Surrogate-model predictions

According to ML-r2SCAN+rVV10, Pm-3m Ti3AlC(110) on Pnma LaYO3(001) (remark: this method failed a lab check: work of separation) has a separation work of 2.36 J/m².